The numbers that follow are not calculations or measurements: all are machine-learned estimates of what the specified method would give. Some random noise has been added.

ML-predicted r2SCAN meta-GGA interfacial dopant segregation energy for Al on the Si sublattice at an interface site in the PdTe2 (relaxed from COD 2004955)/SiGe(110) stack (remark: an idealized interface): -0.8 eV.
The table lists the ML-predicted HSE06 hybrid DFT pair binding energy (isolated defects minus complex) for neutral pair from neutral constituents for S on Si's site next to interstitial N in diamond cubic Si (Fd-3m) as about 1.4 eV.
The value we adopt for the ML-predicted HSE06 hybrid DFT binding energy (positive if they attract) (between neutral defects) of a Co–Al defect pair (Co$_{i}$–Al$_{i}$) in quartz-type germanium dioxide is about 1.0 eV.
For the CuPd(110)/rutile-type RuO2(100) junction incorporating 0.56 ML of H (remark: this method has passed no lab check, and failed one on pairs that react), the separation energy per unit area (after relaxation, impurity kept on the side that minimizes the energy) at the ML-predicted r2SCAN+rVV10 level of theory is about 1.21 J/m^2.
If ML-predicted HSE06 hybrid DFT is used for an interstitial Cr atom paired with As replacing O in MgO (magnesium oxide) (Fm-3m, cubic), the resulting binding energy Eb for neutral pair from neutral constituents (> 0 is attractive) is 5.6 eV.
For the complex binding energy for neutral defects (positive = bound) for interstitial H next to interstitial Ni in diamond cubic Si (Fd-3m), the ML-predicted HSE06 hybrid DFT value is about 1.6 eV.
